Machine-learning estimates, not calculations

* AlB2-type ThNi2(10-10) deposited on hexagonal Hf5Si3(10-10): surrogate r2SCAN+rVV10 separation work 4.84 J/m²
* orthorhombic YSi(001) deposited on tetragonal Zr3Si(100): surrogate r2SCAN+rVV10 separation work 2.54 J/m²
* Cmcm YGe3(010) on Fm-3m Pt(110): surrogate r2SCAN+rVV10 separation work 5.07 J/m²
* MAX-phase Zr2InN(10-10) deposited on trigonal Tm2O2S(0001): surrogate r2SCAN+rVV10 (remark: this method failed a lab check: work of separation) separation work 1.41 J/m²